Machine-learning estimates, not calculations

Task: estimate the ML-predicted r2SCAN+rVV10 result for hexagonal MoP (0001) on a body-centered cubic Mo (110) substrate.
Answer: work of separation 5.6 J/m²

Task: estimate the ML-predicted r2SCAN+rVV10 result for orthorhombic Ti$_{3}$B$_{4}$ (001) on a tetragonal CuInS$_{2}$ (101) substrate (remark: this method failed a lab check: work of separation).
Answer: work of separation 2.1 J/m²

Q: What does ML-predicted r2SCAN+rVV10 give for hexagonal Ru$_{7}$B$_{3}$ (10$\bar{1}$0) on an orthorhombic CuSbS$_{2}$ (100) substrate (remark: this method failed a lab check: work of separation)?
A: The work of separation is 2.3 J/m².

Task: estimate the ML-predicted r2SCAN+rVV10 result for 413 MAX phase AlTi$_{4}$N$_{3}$ (0001) on a cubic Nb$_{3}$Sn (110) substrate.
Answer: work of separation 4.1 J/m²

Task: estimate the ML-predicted r2SCAN+rVV10 result for B32 LiGa (111) on a trigonal MgCl$_{2}$ (0001) substrate (remark: this method failed a lab check: work of separation).
Answer: work of separation 0.2 J/m²

Task: estimate the ML-predicted r2SCAN+rVV10 result for Pnnm CrB4(101) on Fm-3m Au(100).
Answer: work of separation 2.9 J/m²

Task: estimate the ML-predicted r2SCAN+rVV10 result for cubic RuAl (100) on a cubic GaSb (100) substrate (remark: this method failed a lab check: work of separation).
Answer: work of separation 4.1 J/m²

Q: What does ML-predicted r2SCAN+rVV10 give for hexagonal Ho (10$\bar{1}$1) on a hexagonal Sm (0001) substrate?
A: The work of separation is 2.3 J/m².

Q: What does ML-predicted r2SCAN+rVV10 give for TiSi$_{2}$ (001) (Fddd) on a cubic ThN (111) substrate?
A: The work of separation is 3 J/m².